{"compound": "Zr5Ga4Co3Si4Ni", "space_group": "#139", "method": "ML-r2SCAN meta-GGA", "L* value": 76}
{"compound": "Co11Al", "space_group": "#141", "method": "ML-r2SCAN meta-GGA", "L* value": 83}
{"compound": "Au4CuAg4", "space_group": "#139", "method": "ML-r2SCAN meta-GGA", "L* value": 91}
{"compound": "Hf5NbSn2", "space_group": "#115", "method": "ML-r2SCAN meta-GGA", "L* value": 78}
{"compound": "Ca3Sc7Cu4Pd2", "space_group": "#11", "method": "ML-r2SCAN meta-GGA", "L* value": 77}
{"compound": "Zr2Pd3InSi4", "space_group": "#115", "method": "ML-r2SCAN meta-GGA", "L* value": 78}
{"compound": "Mg4Pd2Pt", "space_group": "#139", "method": "ML-r2SCAN meta-GGA", "L* value": 85}
{"compound": "MnZnSnGeRh2", "space_group": "#160", "method": "ML-r2SCAN meta-GGA", "L* value": 75}
{"compound": "Ba2Y3Cu2Sn2Ir2", "space_group": "#11", "method": "ML-r2SCAN meta-GGA", "L* value": 74}
{"compound": "YMg3Ag", "space_group": "#11", "method": "ML-r2SCAN meta-GGA", "L* value": 85}
{"compound": "AlPd3Cu12", "space_group": "#123", "method": "ML-r2SCAN meta-GGA", "L* value": 84}
{"compound": "Y2PdSnPt", "space_group": "P4/mmm", "method": "ML-r2SCAN meta-GGA", "L* value": 76}
{"compound": "Ba2As3AlSi4", "space_group": "#115", "method": "ML-r2SCAN meta-GGA", "L* value": 72}
{"compound": "Ti7Pt6C8", "space_group": "P6/m", "method": "ML-r2SCAN meta-GGA", "L* value": 77}
{"compound": "Nb3Mn8Rh", "space_group": "#156", "method": "ML-r2SCAN meta-GGA", "L* value": 80}
{"compound": "RuTa4Te4", "space_group": "#124", "method": "ML-r2SCAN meta-GGA", "L* value": 72}
{"compound": "Ta3Mo2Os", "space_group": "Cmmm", "method": "ML-r2SCAN meta-GGA", "L* value": 80}
{"compound": "Sr4Be2Ga3Si5", "space_group": "#51", "method": "ML-r2SCAN meta-GGA", "L* value": 73}
{"compound": "Co7Ni3", "space_group": "#38", "method": "ML-r2SCAN meta-GGA", "L* value": 84}
{"compound": "InW6S3Se5", "space_group": "#174", "method": "ML-r2SCAN meta-GGA", "L* value": 70}
{"compound": "MgAlCuGe", "space_group": "#123", "method": "ML-r2SCAN meta-GGA", "L* value": 86}
{"compound": "Al9IrMg2", "space_group": "#123", "method": "ML-r2SCAN meta-GGA", "L* value": 88}
{"compound": "La2YRuAs4", "space_group": "#10", "method": "ML-r2SCAN+rVV10", "L* value": 69}
{"compound": "Ir3PoO", "space_group": "P-6m2", "method": "ML-r2SCAN meta-GGA", "L* value": 78}